Output of a DFT surrogate for materials that may not exist:

Calculations on Rb2O [R-3m] with ML-r²SCAN+rVV10 yield a frequency of the highest phonon mode of 341 cm⁻¹.

With ML-r²SCAN+rVV10, we obtain for YAgO₂ [Imm2] a frequency of the highest phonon mode of 613 cm⁻¹.

Calculations on WIn₂O₆ [P4₂/mnm] with ML-r²SCAN yield a frequency of the highest phonon mode of 833 cm⁻¹.

Calculations on AuZn₅Mg₂Y₄ [P-1] with ML-r²SCAN yield a frequency of the highest phonon mode of 259 cm⁻¹.